Learned estimates of DFT results for real and hypothetical materials:

Formula	Symmetry	Functional	Total magnetic moment per atom [Bohr magnetons per atom]
tetragonal YSn2Pd8	P4/mmm	ML-r2SCAN	0.000
AlCoO3	C2/m	ML-r2SCAN	0.000